Estimated by a model fitted to DFT

a hexagonal Mg(0001)/rhombohedral RbDyS$_{2}$(0001) stack was studied in ML-predicted r2SCAN+rVV10 (remark: this method failed a lab check: work of separation), where its ideal work of separation (W$_{sep}$) equals 0.19 J/m2. a hexagonal Ti$_{2}$GaC(0001)/cubic ThTe(111) stack was studied in ML-predicted r2SCAN+rVV10, where its ideal work of separation (W$_{sep}$) equals 2.68 J/m2. a cubic LaPd$_{3}$(100)/cubic Co$_{2}$MnGa(100) stack was studied in ML-predicted r2SCAN+rVV10, where its ideal work of separation (W$_{sep}$) equals 4.68 J/m2. Within ML-predicted r2SCAN+rVV10, a rhombohedral MgCN$_{2}$(01-12)/cubic Rb$_{2}$SnCl$_{6}$(100) stack is found to have an ideal work of separation (W$_{sep}$) of 0.25 J/m2. an orthorhombic NiGe(001)/cubic Li$_{2}$Te(110) stack was studied in ML-predicted r2SCAN+rVV10 (remark: this method failed a lab check: work of separation), where its ideal work of separation (W$_{sep}$) equals 0.64 J/m2. Within ML-predicted r2SCAN+rVV10, Fm-3m TaC(100) on F-43m InP(110) (remark: this method failed a lab check: work of separation) is found to have an ideal work of separation (W$_{sep}$) of 0.87 J/m2. an orthorhombic NiGe(101)/hexagonal Tm(10-10) stack was studied in ML-predicted r2SCAN+rVV10, where its ideal work of separation (W$_{sep}$) equals 3.87 J/m2. Within ML-predicted r2SCAN+rVV10, a tetragonal NbGa$_{3}$(101)/hexagonal BaAg$_{5}$(11-21) stack is found to have an ideal work of separation (W$_{sep}$) of 1.96 J/m2. Within ML-predicted r2SCAN+rVV10, an orthorhombic Nb$_{2}$B$_{3}$(010)/cubic Nb(110) stack is found to have an ideal work of separation (W$_{sep}$) of 4.13 J/m2. Within ML-predicted r2SCAN+rVV10, I4/mcm Hf2Ge(112) on Pm-3m ThTe(110) is found to have an ideal work of separation (W$_{sep}$) of 2.48 J/m2. Within ML-predicted r2SCAN+rVV10, a tetragonal CuInTe$_{2}$(110)/orthorhombic PtO$_{2}$(010) stack is found to have an ideal work of separation (W$_{sep}$) of 1.44 J/m2. Within ML-predicted r2SCAN+rVV10, a hexagonal ThNi$_{2}$(10-10)/orthorhombic WTe$_{2}$(001) stack is found to have an ideal work of separation (W$_{sep}$) of 1.71 J/m2.